Machine-learning estimates for materials that may not exist (not simulated directly)

Formula  Symmetry  Theory  Imaginary dielectric function ε$_{2}$(633 nm)
SrAg4Mn2Ga  R-3m  ML-r2SCAN  14.4
monoclinic YZr$_{5}$Nb$_{2}$N$_{5}$  P2$_{1}$/m  ML-r2SCAN  15.7
Ca2Pd4In3Sb  P3m1  ML-r2SCAN  12.2
tetragonal Lu$_{4}$Tc$_{3}$Bi$_{2}$O$_{12}$  I4/mmm  ML-r2SCAN  2.7